Surrogate-model predictions for possibly hypothetical materials

We ran ML-r2SCAN + SOC on C$_{15}$H$_{13}$IBa$_{2}$ (P$\bar{1}$) and found that its r2SCAN gap with SOC is 3.53 eV.
We ran ML-r2SCAN + SOC on Rb$_{2}$LiGa$_{3}$F$_{12}$ (R$\bar{3}$m) and found that its r2SCAN gap with SOC is 6.57 eV.
When CsLa$_{2}$LiTeS$_{3}$ (Cmcm) is calculated with ML-r2SCAN + SOC, the r2SCAN gap with SOC is 1.98 eV.
When Ba$_{2}$CeO$_{4}$ (P2/m) is calculated with ML-r2SCAN + SOC, the r2SCAN gap with SOC is 2.30 eV.
We ran ML-r2SCAN + SOC on Rb$_{8}$Br$_{5}$Cl$_{3}$ (R$\bar{3}$m) and found that its r2SCAN gap with SOC is 4.98 eV.
We ran ML-r2SCAN + SOC on Y$_{3}$FeO$_{6}$ (R$\bar{3}$) and found that its r2SCAN gap with SOC is 2.15 eV.
When Ir$_{2}$Se$_{2}$BrCl (R$\bar{3}$m) is calculated with ML-r2SCAN + SOC, the r2SCAN gap with SOC is 1.11 eV.
We ran ML-r2SCAN + SOC on Sr$_{4}$N$_{2}$HBr (R$\bar{3}$m) and found that its r2SCAN gap with SOC is 2.23 eV.
We ran ML-r2SCAN + SOC on Li$_{2}$TiSe$_{3}$ (C2/m) and found that its r2SCAN gap with SOC is 0.66 eV.
When C20H14BrNO4 (F-43m) is calculated with ML-r2SCAN + SOC, the r2SCAN gap with SOC is 2.88 eV.
When Sr2Sc2Re3Hg6O20 (P-1) is calculated with ML-r2SCAN + SOC, the r2SCAN gap with SOC is 0.35 eV.
We ran ML-r2SCAN + SOC on Tl$_{3}$InAt$_{4}$ (I4/mmm) and found that its r2SCAN gap with SOC is 0.64 eV.